{"formula": "MgSr₂Al₃", "sg": "Immm", "xc": "ML-DFT (r2SCAN)", "free-carrier plasma energy without interband screening [eV]": 3.13}
{"formula": "Sc2Cu2Ga3", "sg": "C2/m", "xc": "ML-DFT (r2SCAN)", "RMS Fermi velocity [×10⁵ m/s]": 4.81}
{"formula": "Tb3WO6(SmO3)", "sg": "P63", "case": "(11-20) surface", "xc": "ML-DFT (r2SCAN)", "remark": "4f levels left out", "estimated energy gap at the surface [eV]": 3.43}
{"formula": "Mo₃Te₄(101̄1) (R3̄) deposited on Ni₃B(001) (Pnma)", "xc": "ML-r2SCAN+rVV10", "shortest interfacial contact distance [Å]": 2.31}
{"formula": "YScTe3", "sg": "P-1", "xc": "ML-r2SCAN+rVV10 and r2SCAN", "wavenumber of the most intense infrared band [cm⁻¹]": 172}
{"formula": "Cu₉Ni₂Al", "sg": "P4/mmm", "xc": "ML-DFT (r2SCAN)", "λ at the reflectance dip [nm]": 505}
{"formula": "Ca₅Mg₅Sn", "sg": "P6̄m2", "xc": "ML-DFT (r2SCAN)", "formation energy with SOC [eV atom⁻¹]": -0.17}
{"formula": "Na₃AlBi₂Te₄S₂", "sg": "Pmmn", "xc": "ML-r2SCAN + SOC", "linear-in-k valence-band spin-splitting parameter [eV Å]": 0.0000}